Estimated by a model fitted to DFT

We ran ML-HSE06 on the Ti_Hf substitutional defect and one Cu atom in an interstitial position on neighbouring sites in monoclinic HfO2 and found that its binding energy when E_F lies at the conduction band's bottom is -0.08 eV.

When a single F interstitial paired with the Cu interstitial at nearest-neighbour distance in monoclinic ZrO2 is calculated with ML-HSE06, the binding energy for all-neutral constituents is 4.02 eV.